Surrogate-model predictions for materials that may not exist:

Calculations on Si(100) contacted by CuAl with ML-r2SCAN with HSE06 band edges (remark: this method failed a lab check) yield a Schottky barrier to the conduction band of 0.5 eV.
Calculations on C6H6N2O2S (P21/c) with ML-r2SCAN yield an electron effective mass m* of 6 m0.
With ML-r2SCAN with hybrid band edges, we obtain for a-Ga0.7P0.3O1.8 on top of GaN (remark: a learned potential made the glass; this method failed a lab check) a ΔEc (barrier for electrons) of 1.8 eV.
Calculations on La4Bi3Te2Ir2Pb (#5) with ML-r2SCAN+rVV10 yield a plasma frequency of 2.0 eV.
Calculations on a neutral Sr vacancy in SrTa2Si4O14 (Cmm2) (Sr-rich) with ML-r2SCAN yield a formation energy E_f of 11.6 eV.
Calculations on Y2AuP2O (#148) with ML-HSE06 yield a predicted energy band gap of 0.1 eV.
Calculations on Ge(111) contacted by YGa2 with ML-r2SCAN with HSE06 band edges (remark: this method failed a lab check) yield a Schottky barrier to the conduction band of 0.4 eV.
With ML-r2SCAN+rVV10, we obtain for Cs3Bi3Te7S2 (#164) an E_form of -0.6 eV atom⁻¹.
Calculations on CoPdSn2Te2(0 1 0) (#14) with ML-r2SCAN yield a surface energy σ of 0.6 J m⁻².
With ML-r2SCAN with HSE06's shift, we obtain for a-Hf0.51Nb0.31Mg0.13Al0.05O2 (remark: a learned potential made the glass; this method failed a lab check) a predicted Tauc-plot optical bandgap of 4.4 eV.
With ML-r2SCAN with HSE06 band edges, we obtain for Ga2AsP(001) contacted by BeCu (remark: this method failed a lab check) a Schottky barrier to the conduction band of 1.1 eV.
With ML-r2SCAN+rVV10, we obtain for monolayer Sb2Te3 on ZrSiTe a Wad (unrelaxed) of 0.3 J m⁻².
Calculations on amorphous P28S45Se27 with ML-r2SCAN with HSE06's shift (remark: a learned potential made the glass; this method failed a lab check) yield a predicted Tauc-plot optical bandgap of 2.2 eV.
Calculations on Zn2SiO4(1 1 1) (#55) (from the bulk band edges) with ML-r2SCAN+U yield a VBM depth below vacuum of 6.4 eV.
With ML-r2SCAN, we obtain for Mn4Ga11Co3C3 (#160) a plasma frequency of 2.2 eV.
Calculations on a-S47Sb26Si27 with ML-r2SCAN+D3 (remark: a learned potential made the glass) yield a formation energy of -0.4 eV atom⁻¹.